EuSi2 on Si(110), with segregated Ag
functional: ML-r2SCAN with HSE06 band edges
remark: this method failed a lab check
Schottky barrier to the conduction band: 0.60 eV

amorphous B-Ba-O-N (cation ratio B:Ba = 70:30, N/(N+O) = 0.55)
functional: ML-DFT-r2SCAN
remark: a learned potential made the glass
DC dielectric constant: 9.4